Values estimated by a neural network for materials that may not exist (not calculations).

According to ML-r2SCAN, CrMo (Fd-3m, cubic) has a shear modulus μ of 115 GPa.